Estimated by a model fitted to DFT

surrogate r2SCAN+rVV10 run on NiSb(10-10) on a NbAs(001) substrate finished: W_sep = 2.6 J m⁻²
surrogate r2SCAN+rVV10 run on YIr2(100) on a TbMg(100) substrate finished: W_sep = 3.9 J m⁻²
surrogate r2SCAN+rVV10 run on GeSb2Te4(0001) on a CaCrO4(100) substrate finished: W_sep = 0.3 J m⁻²
surrogate r2SCAN+rVV10 run on Ni(110) on an YZn(111) substrate finished: W_sep = 3.8 J m⁻²
surrogate r2SCAN+rVV10 run on Fm-3m Ir(100) on R-3c NdAlO3(01-12) (remark: this method failed a lab check: work of separation) finished: W_sep = 1.8 J m⁻²